melt-quenched amorphous 27.5La2O3–25.2Nb2O5–47.3SiO2 (mol%)
functional: ML-r²SCAN+rVV10
remark: a learned potential made the glass
Young's modulus: 73 GPa